ML estimates for known or invented materials (not first-principles results):

K3TeF (Pm-3m); ML-DD-RSH-CAM with spin-orbit coupling; predicted VBM–CBM gap: 4.45 eV